Predictions of a model fitted to DFT for materials that may not exist.

With ML-r2SCAN+rVV10, we obtain for the In2BiTe3(0 1 0) surface (space group Immm) a γ_surf of 0.3 J m-2.